Estimates, from a fitted model

For each compound: ML-estimated Debye temperature [K]; ML-estimated indentation hardness [HV]; ML-estimated formation enthalpy per atom [eV/atom]
SrZnTe2 193 160 -1.18
Tm0.2Dy0.8Al2 391 410 -0.53
Lu(Te3Pd)4 199 270 -0.45
Ni4.9Pd0.1Sb2 320 460 -0.25
Fe4LaPb12 160 170 0.00
HfClO 242 661 -2.74
Na2SnPd3 237 370 -0.43
YbAs0.57Sb0.43 196 330 -1.20